Surrogate-model predictions

Q: What does ML-r2SCAN+rVV10 give for Co(0001) on Ta2Si(112) (CuAl2 structure) (remark: this method has passed no lab check, and failed one on pairs that react)?
A: The separation work is 4.44 J m⁻².

Task: estimate the ML-r2SCAN+rVV10 result for the cubic LaRh₂(100)/hexagonal Sr(0001) interface.
Answer: ideal work of separation (W_sep) 2 J m⁻²

Q: What does ML-r2SCAN+rVV10 give for Ta(110)/V-terminated V₃Si(001) (A15 structure) (remark: this method has passed no lab check, and failed one on pairs that react)?
A: The separation work is 4.47 J m⁻².

Task: estimate the ML-r2SCAN+rVV10 result for the tetragonal ZrS(001)/tetragonal Li₂CN₂(100) interface (remark: this method failed a lab check: work of separation).
Answer: ideal work of separation (W_sep) 0.6 J m⁻²